Calculated results with some random noise added

formula & space group & case & theory & remark & result \\
\hline
InP & F-43m & Fe migration by the interstitial mechanism, zinc-blende, charge +1, unpaired electrons: 3 & approximate DFT-r2SCAN & The search reached its limit of time before it had tried every likely hop, so a lower path is likelier than usual & E$_{mig}$ for 3D diffusion 0.53 eV \\
rutile GeO2 & P42/mnm & Al on Ge's site next to interstitial H & approximate DFT-HSE06 & - & binding energy E$_b$ (energy released on pairing) for E$_F$ = E$_v$ + E$_g$/2 0.96 eV \\
4H-SiC & - & phosphorus substituting for silicon paired with chlorine substituting for carbon (P$_\text{Si}$–Cl$_\text{C}$) & approximate DFT-HSE06 & - & trap level E$_t$ − E$_v$ (3+/2+) 0.5 eV \\
alpha-Al$_2$O$_3$ & R-3c & nitrogen substituting for oxygen paired with magnesium substituting for aluminum (N$_\text{O}$–Mg$_\text{Al}$) & approximate DFT-HSE06 & Mg_Al–N_O(+4) can rearrange into a lower defect; Mg_Al–N_O(+4) may not be converged & trap level E$_t$ − E$_v$ (4+/3+) -0.07 eV \\
Si2N2O & Cmc21 & K migration by the interstitial mechanism, orthorhombic, charge +1 & approximate DFT-r2SCAN & - & migration energy (E$_m$) parallel to [0 0 1] 0.52 eV \\
α-quartz SiO$_2$ & - & carbon substituting for oxygen paired with boron substituting for silicon (C$_\text{O}$–B$_\text{Si}$) & approximate DFT-HSE06 & - & trap level E$_t$ − E$_v$ (0/-) 4.85 eV \\
monoclinic ZrO$_2$ & - & yttrium substituting for zirconium paired with silicon substituting for zirconium (Y$_\text{Zr}$–Si$_\text{Zr}$) & approximate DFT-HSE06 & - & binding energy E$_b$ (energy released on pairing) for neutral defects 0.67 eV \\
wurtzite BeO & P63mc & vacancy of O next to interstitial H & approximate DFT-HSE06 & - & binding energy E$_b$ (energy released on pairing) for neutral defects 2.77 eV \\
β-Si3N4 & P63/m & O on N's site next to Si on N's site & approximate DFT-HSE06 & the host may rearrange around O_N(0) & binding energy E$_b$ (energy released on pairing) for neutral defects 2.22 eV \\
WS2 & P63/mmc & Mo migration by the interstitial mechanism, bulk 2H, charge 0 & approximate DFT-r2SCAN & r2SCAN's barrier changed by -0.24 eV from the smaller supercell to the larger, so it may not be converged in the cell's size; In r2SCAN, at the lowest form or the saddle, the supercell's whole layers have slid past each other by 0.3 Å, which one atom in a real crystal can't cause, so the real barrier may differ & migration energy barrier E$_m$ parallel to the (0 0 1) plane 0.84 eV \\
bulk 2H-MoS$_2$ & P6$_3$/mmc & carbon interstitial migration, q=0 & approximate DFT-HSE06 & - & migration energy barrier E$_m$ parallel to the (0 0 1) plane 2.21 eV \\
diamond cubic Si & Fd-3m & Zn on Si's site next to interstitial H & approximate DFT-HSE06 & - & binding energy E$_b$ (energy released on pairing) for (Zn$_\text{Si}$–H$_\text{i}$)$^{0}$ from Zn$_\text{Si}^{-}$ + H$_\text{i}^{+}$ 1.7 eV \\
bixbyite In$_2$O$_3$ & - & zinc substituting for indium paired with nitrogen substituting for oxygen (Zn$_\text{In}$–N$_\text{O}$) & approximate DFT-HSE06 & - & binding energy E$_b$ (energy released on pairing) for neutral defects 1.63 eV \\
HfO2 & Pca21 & F on O's site next to Sr on Hf's site & approximate DFT-HSE06 & - & binding energy E$_b$ (energy released on pairing) for neutral defects 5 eV \\
h-BN & P63/mmc & Al on B's site next to B on N's site & approximate DFT-HSE06 & - & trap level E$_t$ − E$_v$ (+/0) 1.22 eV \\
GaSb & F-43m & Li migration by the interstitial mechanism, zinc-blende, charge +1 & approximate DFT-r2SCAN & - & E$_{mig}$ for 3D diffusion 0.61 eV \\